Surrogate-model predictions

Te on O's site next to Zr on Hf's site in monoclinic HfO2 in P21/c was studied in ML-estimated HSE06 hybrid DFT (remark: shallow levels aren't counted), where its transition level above valence band (+6/+4) equals 0.89 eV.